Estimates from a network trained on simulations for possibly hypothetical materials (not calculations)

[ML-r2SCAN meta-GGA] amorphous Al-Si-Hf-O (cation ratio Al:Si:Hf = 48:42:10) (remark: a learned potential made the glass): static dielectric constant = 6.86
[ML-r2SCAN meta-GGA] amorphous In65Sn16Zn13Hf6 oxide (remark: a learned potential made the glass): static dielectric constant = 16.2
[ML-r2SCAN meta-GGA] amorphous Si-B-Ti-O (cation ratio Si:B:Ti = 58:23:19) (remark: a learned potential made the glass): static dielectric constant = 5.02
[ML-r2SCAN meta-GGA] amorphous Nb21.6Zr9.7O59.1N9.6 (remark: a learned potential made the glass): static dielectric constant = 26.5
[ML-r2SCAN meta-GGA] amorphous Ge23As43Si34 (remark: a learned potential made the glass): static dielectric constant = 16.0
[ML-r2SCAN meta-GGA] amorphous Hf-Ti-La-O (cation ratio Hf:Ti:La = 61:19:20) (remark: a learned potential made the glass): static dielectric constant = 21.7
[ML-r2SCAN meta-GGA] amorphous Al-H-Nb (36 at.% H and 23 at.% Nb, balance Al, density 2.262 g/cm³) (remark: a learned potential made the glass): static dielectric constant = 15.0
[ML-r2SCAN meta-GGA] amorphous Te-As-Ge (20 at.% As and 16 at.% Ge, balance Te) (remark: a learned potential made the glass): static dielectric constant = 24.2